1. Sc3SnB (Pm-3m), (110) surface: ML-DFT-r2SCAN electron work function 2.44 eV
2. Bi$_4$HfSc$_3$ (No. 65), (100) surface: ML-r2SCAN+rVV10 electron work function 3.97 eV
3. CoTa$_3$N (No. 2), (10-1) surface: ML-DFT-r2SCAN electron work function 3.96 eV
4. Rh$_2$Sm$_3$Ge$_3$ (No. 63), (151) surface: ML-DFT-r2SCAN electron work function 3.47 eV
5. GaTi$_3$C (No. 63), (010) surface: ML-DFT-r2SCAN electron work function 4.16 eV
6. Y$_5$PbTe$_4$ (No. 71), (112) surface: ML-r2SCAN+rVV10 electron work function 3.16 eV
7. V$_{2}$RuZn (P4/nmm), (001)-oriented surface: ML-DFT-r2SCAN electron work function 4.00 eV
8. NbCuP (Pnma), (210) surface: ML-DFT-r2SCAN electron work function 4.38 eV
9. TiPt$_3$Ag$_2$Se$_6$ (No. 164), (0001) surface: ML-r2SCAN+rVV10 electron work function 4.75 eV
10. GaMo (No. 63), (010) surface: ML-DFT-r2SCAN electron work function 4.57 eV
11. Co$_2$InIr$_2$ (No. 139), (001) surface: ML-DFT-r2SCAN electron work function 3.89 eV
12. Ta$_4$ZrS (No. 129), (112) surface: ML-DFT-r2SCAN electron work function 3.81 eV
13. PbNbHf$_5$O$_6$ (No. 12), (001) surface: ML-r2SCAN+rVV10 electron work function 3.99 eV
14. Te$_5$Sn$_3$Se (No. 193), (10-11) surface: ML-DFT-r2SCAN electron work function 4.95 eV
15. AgMnBaP (No. 129), (001) surface: ML-r2SCAN+rVV10 electron work function 2.22 eV
16. WLu$_4$N$_3$ (No. 194), (10-10) surface: ML-r2SCAN+rVV10 electron work function 3.01 eV